compound & functional & remark & predicted band gap excluding tail states [eV] \\
\hline
a-As$_7$Ga$_{17}$Ge$_{46}$S$_{30}$ & ML-r²SCAN+D3 & a learned potential made the glass & 1.47 \\